Estimates, from a fitted model

Columns: ML-estimated band gap [eV]; ML-estimated thermal conductivity [W m⁻¹ K⁻¹]; ML-estimated Debye temperature θ_D [kelvins]
HfAgBiSeO3: 1.77 0.9 250
ZrNCl0.94Br0.06 (R-3m): 2.75 6.2 310
Si0.5Ge0.5S2: 3.55 3.6 290
Ag3SbTe3 (Pnma): 1.02 0.26 110
La0.38Gd1.62S3: 2.17 1.2 290
Sr3Nb0.16Sb1.84O8: 4.24 1.9 420
Ag3Te2Rh: 0.18 0.60 150
Ba6Al4Bi14O33: 2.76 1.0 260
Sr2ZnCu2S2Cl0.12O1.88: 2.63 1.7 310
SrCr3Ag3S7: 0.93 0.71 260
Cu0.45Ag0.495Au0.005InTe2: 0.90 1.6 170
Ag3In3O8Si: 2.65 2.2 320
CsSn0.95Pb0.05Cl3: 2.62 0.76 170
CeBSe0.1S2.9: 2.31 1.5 300
V8CdAg2Ge3S20: 0.80 1.4 310
Gd2Se3O12: 5.02 2.5 300
Sr3Mn2O7 (Cmc21): 1.33 2.3 480
BaTbAgTe3: 1.41 0.79 170
AgCd2GaSe1.16Te2.84: 1.19 0.9 170
SrLi2SiS4 (I-42m): 4.35 2.3 350
NaSr3.84Ba0.16B3O9: 5.48 1.5 410
Ge0.97O0.03: 0.60 9 330
RbErZnO3: 4.37 2.4 340
Li4.57Al0.43TeO6: 4.85 2.5 600